Estimated by a model fitted to DFT

[surrogate r²SCAN+rVV10] fcc Co (100) on a trigonal SrMg2As2 (0001) substrate (remark: this method failed a lab check: work of separation): work of separation W_sep = 1.44 J/m²